These notes report only estimates from a machine-learned model of what the named methods would give, not calculations or measurements. Some random noise has been added.

Evaluating the neutral-state binding energy for anatase TiO2 with the Na_i defect sitting right next to Sb substituting for O with surrogate HSE06 gives about 1.6 eV.
Note on Ru at an interstitial site as a nearest neighbour of a single Cr interstitial in rutile SnO2: pairing energy (isolated neutral defects minus neutral pair, positive if bound) with surrogate HSE06 is about 0.5 eV.
For the pair binding energy (neutral charge states, negative if unbound) for an extra O atom between lattice sites paired with a single Be atom replacing Ga at nearest-neighbour distance in InGaAs2 (P-4m2), the surrogate HSE06 value is 1.1 eV.
For Na on the La sublattice with Ba occupying one La site as its nearest neighbour in rhombohedral LaAlO3, the surrogate HSE06 neutral-pair binding energy is -0.1 eV.
The association energy (energy released on pairing, with all species neutral) for N substituting for O and the Mn-on-Y substitution side by side in Y2O3, according to surrogate HSE06, is about 2.0 eV.
